Estimates from a network trained on simulations for known or invented materials.

ML-r²SCAN+rVV10 run on BL ZnSi4H2O4(H2O)2 (remark: this method failed a lab check) finished: work of separation W_sep = 0.195 J/m^2
ML-r²SCAN+rVV10 run on BL PdC2N2S2 (remark: this method failed a lab check) finished: work of separation W_sep = 0.225 J/m^2
ML-r²SCAN+rVV10 run on BL LuS3 (remark: this method failed a lab check) finished: work of separation W_sep = 0.353 J/m^2
ML-r²SCAN+rVV10 run on bilayer BiS2 (remark: this method failed a lab check) finished: work of separation W_sep = 0.374 J/m^2